ML-r²SCAN on a learned potential's paths predicts that H migration by the interstitial mechanism in C3H3O3N3 (C2/c) (charge: 3, path: the easiest) has a migration barrier of 0.4 eV. ML-r²SCAN+U on a learned potential's paths gives v_Ba migration in BaO4P2 (P4_2/mbc, tetragonal) (ion charge: 2, path: the easiest) a migration barrier of 1.3 eV.